Approximate values: calculated results with some random noise added.

According to approximate r2SCAN (VASP, on a learned potential's structure, cutoff ev: 450, mesh ang: 32), the segregation energy per defect for a Σ5(310) grain boundary in Cu with O in hole 1 equals -0.85 eV.
The segregation energy per defect obtained with approximate HSE06 (Ansatz, on a learned potential's structure, coarse mesh) for a (10-13) GB in Ru with C occupying interstitial site 1 and S substituting for Ru at the expanded site is -1.3 eV.
Turning to the Cu Σ7(123) GB co-doped with S (interstitial site 3) and C (tight substitutional site) in a 2× cell, the approximate r2SCAN (Ansatz, on a learned potential's structure, grain ang: 14, mesh ang: 32, relaxed ang: 10) segregation energy per defect amounts to -0.78 eV.
The approximate r2SCAN meta-GGA number for the segregation energy per defect of the Σ19(331) Cu GB (variant 2) with O_i at site 1 is -1.3 eV.
The approximate HSE06 (Ansatz, on a learned potential's structure, mesh ang: 11.9) number for the segregation energy per defect of a Σ13(134) boundary in rhodium decorated with sulfur at interstitial void 3 is -2.9 eV.
Result for a Σ13(320) grain boundary in Mo, second form, with C in hole 1 and C in hole 2, approximate r2SCAN (Ansatz, on a learned potential's structure, coarse mesh) level, segregation energy per defect: about -2.16 eV.
